Estimated by a model fitted to DFT

compound, theory, remark, work of separation [J/m²]
P63/mmc Ti2AlN(0001) on P4/mmm FeNi(100), ML-estimated r2SCAN+rVV10, -, 5.2
Rh(001) bonded to Ca-terminated CaZrO3(010) (orthorhombic perovskite structure), ML-estimated r2SCAN+rVV10, this method failed a lab check: a work of adhesion's change between two substrates, 1.5
P63/mmc VP(10-10) on I-4 ZnGa2Te4(100), ML-estimated r2SCAN+rVV10, this method failed a lab check: work of separation, 0.7
Mn2Au(001) (I4/mmm) on Ta(110) (Im-3m), ML-estimated r2SCAN+rVV10, -, 4.1
Cu(111) (Fm-3m) on Nb2AlC(0001) (P63/mmc), ML-estimated r2SCAN+rVV10, -, 4.3
TaGe2(0001) (P6222) on GeTe(100) (Fm-3m), ML-estimated r2SCAN+rVV10, this method failed a lab check: work of separation, 1.4
YPt2(100) (Fd-3m) on Ti2C(100) (Fd-3m), ML-estimated r2SCAN+rVV10, -, 3.2
AlGa3N4(010) (Cm) [wurtzite (11-20)] on MgTiO3(01-12) (R-3), ML-estimated r2SCAN+rVV10, -, 2.8
P42/mnm TiO2(100) on F-43m InAs(110), ML-estimated r2SCAN+rVV10, -, 0.3
TiAl(110) (P4/mmm) on LaCuO2(01-12) (R-3m), ML-estimated r2SCAN+rVV10, this method failed a lab check: work of separation, 1.7
InTaO4(010) (P2/c) on BaTe3(001) (P-421m), ML-estimated r2SCAN+rVV10, -, 0.4
Au(110) (Fm-3m) on YOF(0001) (R-3m), ML-estimated r2SCAN+rVV10, this method failed a lab check: work of separation, 0.5
ZrMo2(110) (Fd-3m) on YF3(010) (Pnma), ML-estimated r2SCAN+rVV10, this method failed a lab check: work of separation, 1
YSi2(10-11) (P6/mmm) on YSF(0001) (P63/mmc), ML-estimated r2SCAN+rVV10, this method failed a lab check: work of separation, 0.7
Fm-3m InTe(111) on Fm-3m ScB12(111), ML-estimated r2SCAN+rVV10, -, 1.7
NbTe2(20-1) (C2/m) on Be(0001) (P63/mmc), ML-estimated r2SCAN+rVV10, -, 0.5
NiSi2(111) (Fm-3m) on K(111) (Im-3m), ML-estimated r2SCAN+rVV10, -, 1.1
YNiBi(110) (F-43m) on ScPdSb(110) (F-43m), ML-estimated r2SCAN+rVV10, -, 3
P4/nmm AgLaOS(001) on Pm-3m CsPbCl3(100), ML-estimated r2SCAN+rVV10, -, 0.8
MnPd(001) (P4/mmm) on BaZrO3(110) (Pm-3m), ML-estimated r2SCAN+rVV10, this method failed a lab check: work of separation, 1.6
Pnma Ru4Si3(001) on P-3m1 HfS2(0001), ML-estimated r2SCAN+rVV10, this method failed a lab check: work of separation, 0.8
TaN(11-20) (P-6m2) on KLuS2(0001) (R-3m), ML-estimated r2SCAN+rVV10, this method failed a lab check: work of separation, 0.3
Nb3Te(110) (Pm-3n) on SmRh(110) (Pm-3m), ML-estimated r2SCAN+rVV10, -, 3.4
LaH2(111) (Fm-3m) on RbDyO2(10-11) (R-3m), ML-estimated r2SCAN+rVV10, this method failed a lab check: work of separation, 0.8